Estimated by a model fitted to DFT

monoclinic HfO2, nearest-neighbor pair of a F_O substitution and an As_O substitution
functional: ML-HSE06
binding energy of the neutral pair: 3.71 eV

alpha-Al2O3 (space group R-3c), Nb at a site normally held by Al directly beside C substituting for O
functional: ML-HSE06
charge-neutral pair binding energy: 4 eV

4H-SiC (space group P63mc), F occupying one C site in the first coordination shell of one C atom in an interstitial position
functional: ML-predicted HSE06
remark: shallow levels aren't counted
location of ε(+1/0) above the valence band edge: 2.19 eV